# Neural-network predictions for known or invented materials (not first-principles results)

When CuAu2Ga2 (310) (Cmc21, No. 36) is calculated with ML-DFT (r2SCAN), the work function is 4.59 eV.
We ran ML-DFT (r2SCAN) on Al4Ni8Ga3Ge (R-3m, No. 166) and found that its plasma frequency is 6.22 eV.
When La2NdGaBr3 (P4/mmm, No. 123) is calculated with ML-r2SCAN+rVV10 (remark: 4f levels left out), the predicted band gap is 0.00 eV.
When Si–Ta–Al–O–N glass (22.9 at.% Si, 6.6 at.% Ta, 5.2 at.% Al, 55.5 at.% O and 9.8 at.% N) is calculated with ML-hybrid DFT (HSE06) (remark: a learned potential made the glass), the predicted gap with tail states is 3.90 eV.